Machine-learning estimates, not calculations

SrSn2As2(0001) (R-3m) on top of GaN(0001)B (P6_3mc)
functional: ML-estimated r²SCAN+rVV10
remark: this method failed a lab check: work of separation
work of separation: 1.04 J m-2

MgTe2(110) (Pa-3) on top of MgAl2O4(110) (Fd-3m)
functional: ML-estimated r²SCAN+rVV10
work of separation: 0.92 J m-2

BN(0001) (P6_3/mmc) on top of CoF2(100) (P4_2/mnm)
functional: ML-estimated r²SCAN+rVV10
work of separation: 0.32 J m-2

NbB2(10-11) (P6/mmm) on top of IrAs3(110) (Im-3)
functional: ML-estimated r²SCAN+rVV10
remark: this method failed a lab check: work of separation
work of separation: 1.94 J m-2

SrS2(112) (I4/mcm) on top of SrZrO3(010) (Pnma)
functional: ML-estimated r²SCAN+rVV10
work of separation: 1.15 J m-2

Ni(111) coating on Mo2N(101)
functional: ML-estimated r²SCAN+rVV10
remark: this method has passed no lab check, and failed one on pairs that react
work of separation: 3.68 J m-2

Be(0001) coating on Ti2N(110)
functional: ML-estimated r²SCAN+rVV10
remark: this method has passed no lab check, and failed one on pairs that react
work of separation: 3.06 J m-2

Sc(0001) coating on TiB(101)
functional: ML-estimated r²SCAN+rVV10
remark: this method has passed no lab check, and failed one on pairs that react
work of separation: 3.9 J m-2

Ti3InN(100) (Pm-3m) on top of CuCrO2(01-12) (R-3m)
functional: ML-estimated r²SCAN+rVV10
remark: this method failed a lab check: work of separation
work of separation: 2.67 J m-2

C2/m CoGe(100) on R-3m NaHF2(11-20)
functional: ML-estimated r²SCAN+rVV10
remark: this method failed a lab check: work of separation
work of separation: 0.44 J m-2

Sr(0001) (P6_3/mmc) on top of Ca2AsI(0001) (R-3m)
functional: ML-estimated r²SCAN+rVV10
remark: this method failed a lab check: work of separation
work of separation: 0.41 J m-2

ZrRu(110) (Pm-3m) on top of V2AlC(0001) (P6_3/mmc)
functional: ML-estimated r²SCAN+rVV10
work of separation: 4.52 J m-2

Y2Si2O7(010) (C2/m) on top of Li2AgSb(110) (F-43m)
functional: ML-estimated r²SCAN+rVV10
work of separation: 1.32 J m-2

RhTe(10-10) (P6_3/mmc) on top of Bi2MgO6(110) (P4_2/mnm)
functional: ML-estimated r²SCAN+rVV10
remark: this method failed a lab check: work of separation
work of separation: 1.35 J m-2

LaCd(100) (Pm-3m) on top of NbN(10-10) (P-6m2)
functional: ML-estimated r²SCAN+rVV10
work of separation: 2.9 J m-2

RuB2(110) (Pmmn) on top of Bi2S3(100) (Pnma)
functional: ML-estimated r²SCAN+rVV10
remark: this method failed a lab check: work of separation
work of separation: 1.09 J m-2

Pn-3m SiC2N4(100) on I4/mmm Sr4As2O(001)
functional: ML-estimated r²SCAN+rVV10
work of separation: 0.69 J m-2

Zr3AlN(010) (Cmcm) on top of PrHg(110) (Pm-3m)
functional: ML-estimated r²SCAN+rVV10
work of separation: 2.5 J m-2

HoTl(110) (Pm-3m) on top of CaTiO3(010) (Pnma)
functional: ML-estimated r²SCAN+rVV10
remark: this method failed a lab check: work of separation
work of separation: 2.31 J m-2

AgMg(110) coating on C-terminated Ti3AlC(001)
functional: ML-estimated r²SCAN+rVV10
remark: this method has passed no lab check, and failed one on pairs that react
work of separation: 2.02 J m-2

Pnma Co2Si(100) on P3121 GeO2(01-11)
functional: ML-estimated r²SCAN+rVV10
remark: this method failed a lab check: work of separation
work of separation: 2.55 J m-2

InSe(0001) (P6_3/mmc) on top of YCuS2(001) (Pnma)
functional: ML-estimated r²SCAN+rVV10
work of separation: 0.3 J m-2

Ba(110) on Ni2Si(101) (Co2Si structure)
functional: ML-estimated r²SCAN+rVV10
remark: this method has passed no lab check, and failed one on pairs that react
work of separation: 2.19 J m-2

Pb(001) coating on YVO4(110)
functional: ML-estimated r²SCAN+rVV10
remark: this method failed a lab check: a work of adhesion's change between two substrates
work of separation: 0.4 J m-2

TiRe(111) (Pm-3m) on top of NaF(100) (Fm-3m)
functional: ML-estimated r²SCAN+rVV10
remark: this method failed a lab check: work of separation
work of separation: 0.7 J m-2

RuO2(100) (P4_2/mnm) on top of Cr3C2(101) (Pnma)
functional: ML-estimated r²SCAN+rVV10
work of separation: 3.49 J m-2

Pnma TiB(101) on Pnma YCuS2(100)
functional: ML-estimated r²SCAN+rVV10
remark: this method failed a lab check: work of separation
work of separation: 1.9 J m-2

ScAlN2(010) (Pmc2_1) [wurtzite (10-10)] on top of PbF2(110) (Fm-3m)
functional: ML-estimated r²SCAN+rVV10
work of separation: 1.66 J m-2

PdSb2(110) (Pa-3) on top of TmTl(110) (Pm-3m)
functional: ML-estimated r²SCAN+rVV10
work of separation: 2.25 J m-2

Pm-3n Nb3Sn(100) on Pm-3n V3Si(100)
functional: ML-estimated r²SCAN+rVV10
work of separation: 4.09 J m-2

NiGe(101) (Pnma) on top of FeRh(110) (Pm-3m)
functional: ML-estimated r²SCAN+rVV10
work of separation: 3.27 J m-2

P4/mbm Nb3Si2(110) on I4/mcm W5Si3(110)
functional: ML-estimated r²SCAN+rVV10
work of separation: 4.74 J m-2